Estimates, from a fitted model

For each compound: ML-estimated band gap E_g [eV]; ML-estimated fusion temperature [K]; ML-estimated thermal conductivity [W/(m K)]; ML-estimated elastic modulus [gigapascals]
CsSmMgTe3: 2.04 1412 0.78 29.2
Cs2MgSe8Si3: 2.90 952 0.65 24.4
Zn0.68Cd0.32Se: 2.27 1496 3.41 63
Ni2ScAs0.5P0.5O6: 3.68 1824 3.67 185
BrF3Hg2: 3.29 675 0.80 33.8
BaAg2Ge0.96Si0.04Se4: 1.55 1129 0.477 39.3
CuEuSe4: 0.92 1082 1.36 56
BaLi2SiSe4: 3.21 1306 1.44 46.7
AgAuBr7Cs2Tl: 1.39 687 0.341 18.6
H1.7I0.3: 5.86 161 1.73 7.3
AgGaS4Zn2: 2.81 1466 2.34 76
Sr0.9La0.1TiO3: 3.27 2159 5.1 253
NaHgSbSe3: 1.69 747 0.466 30.1
BrHg6O5P: 2.30 850 0.82 46.8
K2VCuS3.95Te0.05: 1.84 1036 1.30 27.5
N2PdRb2: 1.26 881 2.24 37.9
Ag2GeSe4Sr: 1.38 1119 0.51 39.7
Al1.92Y0.08O3: 8.13 2062 11.0 331
Ba2InNaS4: 3.09 1504 1.15 53
AsHgO3: 3.05 935 2.25 63
K3Pr3Te2Se4: 2.41 1557 1.75 51
SbScSrTe3: 0.68 1342 0.75 51
NdNiO10P3Ti2: 2.20 1554 2.26 152
NaInS1.71Se0.29: 2.84 1182 1.25 62
Pb1.5Ba0.5TeO5: 3.05 1385 1.14 85
MgCd2Bi6MoO15: 3.02 1209 1.01 81
diphosphorus trisulfide: 3.11 576 2.91 27.0
Er(BiS2)3: 0.95 1272 0.70 58
In0.4Ga0.6Ag1.75Sb5.75S11: 1.50 801 0.68 36.3
K0.4TaGa0.6Cu2Se4 (Ama2): 1.88 1166 1.38 40.1
Cu10Mn2Sb4Se13: 0.85 913 1.00 53
Bi2Se1.74S1.26: 0.45 994 0.97 52